Estimated by a model fitted to DFT

hexagonal Si3N4(10-10) with a cubic ScPt3(100) overlayer; ML-predicted r²SCAN+rVV10 (remark: this method failed a lab check: work of separation); interfacial work of separation: 2.97 J m-2
rhombohedral KPrTe2(10-14) with a tetragonal WSi2(001) overlayer; ML-predicted r²SCAN+rVV10 (remark: this method failed a lab check: work of separation); interfacial work of separation: 0.98 J m-2